Neural-network predictions (not simulated directly)

a-SiO2/(Pb,Mo)Ox/a-HfO2 (Pb:Mo = 75:25 in the interlayer)
functional: ML-r²SCAN
remark: a learned potential made the glass; this method failed a lab check; the HfO2 is largely crystalline
ΔVth: -0.751 V